Note: every value here is a machine-learned estimate of the named method's result; none was calculated or measured. Some random noise has been added.

The predicted interfacial segregation energy (energy at the preferred interface site, taking the semiconductor interior as zero) for one silver atom in an interstitial position at the interface of Si(111) with an overlayer of Ta5Si3 (remark: an idealized interface), using ML-predicted DFT-r2SCAN, is -2.0 eV.
The ML-predicted DFT-r2SCAN data give the energy of segregation (dopant at the optimal interface site minus dopant in the semiconductor) for interstitial lithium at the Si(001) face beneath a layer of Zr0.7La0.3O1.85 (remark: an idealized interface; a learned potential made the glass) as -1.7 eV.
For the association energy (neutral defects, energy released on pairing) for a molybdenum–chlorine defect pair (MoBe–ClO) in wurtzite beryllia, the ML-predicted DFT-HSE06 value is about 0.26 eV.
The relaxed work of separation for Rh(001)/HfO2(-111) (baddeleyite type) with 0.50 ML of zirconium between film and substrate (remark: this method failed a lab check: a work of adhesion's change between two substrates), according to ML-predicted r²SCAN+rVV10, is 1.8 J/m^2.
